Approximate values from a learned model for possibly hypothetical materials (not simulated directly)

ML-r2SCAN predicts that the neutral Te vacancy in monoclinic BiSbTe3 (space group C2/m, #12) (Te-rich limit) has an E_form of 1.35 eV. ML-r2SCAN predicts that the neutral Bi vacancy in cubic Hf3SiBi4 (space group I-43m, #217) (Bi-rich limit) has an E_form of 1.80 eV. ML-r2SCAN+rVV10 gives the neutral Br vacancy in rhombohedral CuSc7Br12 (space group R-3, #148) (Br-rich limit) an E_form of 3.87 eV. ML-r2SCAN gives the neutral B vacancy in tetragonal CeIrSiB (space group P4/nmm, #129) (B-rich limit) an E_form of 1.17 eV. ML-r2SCAN predicts that the neutral O vacancy in orthorhombic La3GaO6 (space group Cmc2_1, #36) (O-rich limit) has an E_form of 4.94 eV. ML-r2SCAN+rVV10 gives the neutral Te vacancy in tetragonal ZnCdTe2 (space group P-4m2, #115) (Te-rich limit) an E_form of 2.84 eV. ML-r2SCAN gives the neutral Cu vacancy in monoclinic Cu6In5 (space group C2/c, #15) (Cu-rich limit) an E_form of 0.22 eV. ML-r2SCAN predicts that the neutral Se vacancy in cubic TlYPd6Se8 (space group Pm-3, #200) (Se-rich limit) has an E_form of 2.33 eV.